Machine-learning estimates, not calculations

Formula & Space group & System & Theory & Remark & Result \\
\hline
2H-AlN & - & O on the N sublattice as a nearest neighbour of the In_Al substitutional defect & ML-predicted HSE06 & shallow levels aren't counted & location of ε(+1/-1) above the valence band edge 4.61 eV \\
sapphire (Al2O3) & - & Al atom at an interstitial site beside Zn replacing an Al atom & estimated HSE06 & - & stabilization energy of the pair in Zn_Al(-1) + Al_i(+1) → Zn_Al–Al_i(0) 1.19 eV \\
4H-SiC & - & vacancy on the Si site beside substitutional As on the C sublattice & ML-estimated HSE06 & - & neutral binding energy 4.85 eV \\
silicon & - & nearest-neighbour pair of an interstitial Co atom and Na at an interstitial site & surrogate HSE06 & - & charge-neutral pair binding energy 0.23 eV \\
monoclinic HfO2 & P21/c & extra, interstitial Cu atom beside a Ni atom occupying a Hf site & surrogate HSE06 & shallow levels aren't counted & transition level below conduction band (-1/-2) 0.93 eV \\